A fitted model's guesses for materials that may not exist (not first-principles results):

[ML-r2SCAN+U and HSE06] CaNi₃(As₂O₇)₂ (space group P2₁/c, #14): ε_inf = 3.34
[ML-HSE06] chalcopyrite BeGeAs₂: ε_inf = 10.6